Rough figures, taken from calculations and perturbed at random

approximate HSE06 predicts that Ba on the Hf site in monoclinic HfO2 (remark: the host may rearrange around Ba_Hf(0)) has a ε(0/-2) above the valence band maximum of 1.6 eV.